Estimated by a model fitted to DFT

Q: What does ML-predicted r²SCAN+rVV10 give for Ir3Ge7 (100) [Im-3m] on top of KH (100) [Fm-3m] (remark: this method failed a lab check: work of separation)?
A: The work of interfacial separation is 0.97 J/m².

Task: estimate the ML-predicted r²SCAN+rVV10 result for ScRh3 (111) [Pm-3m] on top of FeCo (110) [Pm-3m].
Answer: work of interfacial separation 4.11 J/m²

Q: What does ML-predicted r²SCAN+rVV10 give for ZnSiN2 (010) [Pna2_1] on top of SrO2 (001) [I4/mmm]?
A: The work of interfacial separation is 1.75 J/m².

Task: estimate the ML-predicted r²SCAN+rVV10 result for Mo2N (001) [I4_1/amd] on top of ErSb (100) [Fm-3m].
Answer: work of interfacial separation 2.76 J/m²

Q: What does ML-predicted r²SCAN+rVV10 give for Zr2Si (211) [I4/mcm] on top of Ni3S2 (10-11) [R32]?
A: The work of interfacial separation is 2.71 J/m².

Task: estimate the ML-predicted r²SCAN+rVV10 result for TiAl (101) in contact with Ta-terminated Ta2AlC (0001) (211 MAX type) (remark: this method has passed no lab check, and failed one on pairs that react).
Answer: work of separation (WoS) 4.42 J/m²

Task: estimate the ML-predicted r²SCAN+rVV10 result for MnF2 (100) [P4_2/mnm] on top of RbO (011) [Immm].
Answer: work of interfacial separation 0.38 J/m²

Q: What does ML-predicted r²SCAN+rVV10 give for PtGe (001) [Pnma] on top of Ba3SnO (100) [Pm-3m]?
A: The work of interfacial separation is 1.76 J/m².